Compound & Space group & Case & Theory & Remark & Result \\
\hline
Ba2SrGe6Pd3Au3(102) & P-4m2, no. 115 & - & ML-DFT (r2SCAN) & - & surface energy 0.8 J/m2 \\
crystalline IrNi/ZrO2 gate stack & - & - & ML-DFT (r2SCAN) & a learned potential made the glass & unrelaxed W_sep 1.6 J/m2 \\
RbKAuH6 & Cm, no. 8 & - & ML-hybrid DFT (HSE06) & - & estimated band gap E_g 2.3 eV \\
Cs5CrNiSbAs6O28 & C2/c, no. 15 & - & ML-r²SCAN+U & - & CBM effective mass 19 m_e \\
Mg8PaAl2N9(110) & P4_322, no. 95 & from the bulk band edges & ML-hybrid DFT (HSE06) & - & valence band maximum below the vacuum level 4.3 eV \\
CaRh2Sb2 & Fddd, no. 70 & - & ML-DFT (r2SCAN) & - & shear modulus μ 21 GPa \\
Ge3Sb35As2 & Pc & - & ML-DFT (r2SCAN) & - & room-temperature resistivity 79 uOhm cm \\
amorphous Ca55La15B30 & - & - & ML-DFT (r2SCAN) & a learned potential made the glass & formation energy per atom (E_form) -0.1 eV/atom \\
CaO & P63mc & (21-30) surface, from the bulk band edges & ML-hybrid DFT (HSE06) & - & valence band maximum below the vacuum level 4.7 eV \\
CaMg6O8(210) & Fm-3m, no. 225 & - & ML-RPBE & - & energy of nitrogen adsorption with the revised Perdew–Burke–Ernzerhof (RPBE) functional 0.9 eV \\
SiO2-Al2O3-P2O5 glass (30.8 mol% Al2O3 and 6.2 mol% P2O5, balance SiO2) & - & - & ML-r²SCAN with HSE06's shift & a learned potential made the glass; this method failed a lab check & estimated optical gap E_opt from Tauc extrapolation 6.5 eV \\
LiHf3Ta4P4C4(0001) & R-3m, no. 166 & - & ML-DFT (r2SCAN) & - & surface energy 0.6 J/m2 \\
In7GaP8 & F-43m & Ge on Ga's site & ML-hybrid DFT (HSE06) & further charges may be stable & (0/+) charge transition level above the VBM 1.4 eV \\
Hf4V2Fe2Co5Pd3 & Imma, no. 74 & - & ML-DFT (r2SCAN) & - & intraband plasma frequency 2.5 eV \\
AcNbO4(001) & I4_1/a, no. 88 & - & ML-DFT (r2SCAN) & - & valence band maximum below the vacuum level 6.9 eV \\
TiO2-La2O3-ZrO2-SrO glass (30.1 mol% ZrO2, 20.5 mol% La2O3 and 7.2 mol% SrO, balance TiO2) & - & - & ML-r²SCAN with HSE06's shift & a learned potential made the glass; this method failed a lab check & estimated optical gap E_opt from Tauc extrapolation 4.6 eV \\
Ba3La2Sb4(010) & P2_12_12_1, no. 19 & - & ML-DFT (r2SCAN) & - & surface energy 0.6 J/m2 \\
Ti2V4C5 & C2/m, no. 12 & - & ML-DFT (r2SCAN) & - & intraband plasma frequency 3.3 eV \\
crystalline Au3W on amorphous Al2O3 with 7 O/nm² between them & - & - & ML-DFT (r2SCAN) & a learned potential made the glass; this method failed a lab check & effective metal work function 6.1 eV \\
Ru3Zr/SiO2 gate stack & - & - & ML-DFT (r2SCAN) & a learned potential made the glass; this method failed a lab check & effective metal work function 4.1 eV \\
CrWO4 & P-1, no. 2 & - & ML-hybrid DFT (HSE06) & - & enthalpy of formation -2.1 eV/atom \\
Cu(111)/ilmenite-structured ZnTiO3(10−14) stack & - & - & ML-r²SCAN+rVV10 & this method failed a lab check & work of separation 1.1 J/m2 \\
V(110) [Im-3m] on top of BeS(111)B [F-43m] & - & - & ML-r²SCAN+rVV10 with HSE06 band edges & this method failed a lab check & n-type Schottky barrier 1.3 eV \\
interface of Ga0.3125In0.6875As with Ga0.875In0.125As on a (001) GaAs substrate & - & - & ML-HSE06+SOC & this method failed a lab check & valence-band offset (In0.6875Ga0.3125As minus In0.125Ga0.875As) 0.2 eV \\
Ti7Be6Al3Ge5 & C2/m & - & ML-DFT (PBEsol) & - & enthalpy of formation -0.5 eV/atom \\
Pm-3m ZrRu(110) on P-6m2 InSe(0001) & - & - & ML-r²SCAN+rVV10 with HSE06 band edges & this method failed a lab check & n-type Schottky barrier 0.5 eV \\
Ba4AlNbO8 & P21/c & - & ML-DFT (r2SCAN) & without LO-TO splitting & highest-frequency Γ mode without LO–TO splitting 832 cm-1 \\
MgZr6As4 & P-6m2, no. 187 & - & ML-DFT (r2SCAN) & - & room-temperature resistivity 88 uOhm cm \\
SnAu & I41/amd & (111) surface & ML-DFT (r2SCAN) & - & surface energy 0.5 J/m2 \\
amorphous Si61Co39 oxide & - & - & ML-DFT (r2SCAN) & a learned potential made the glass & static relative permittivity 5.8 \\
ZnTiO3 & R3c, no. 161 & Li-on-Zn substitution (LiZn) & ML-r²SCAN with HSE06 band edges & further charges may be stable & acceptor ionization energy (-/0) 0.6 eV \\
amorphous Lu46Y36Fe18 oxynitride with 5% N & - & - & ML-r²SCAN+rVV10 & a learned potential made the glass & mass density 7.2 g cm⁻³ \\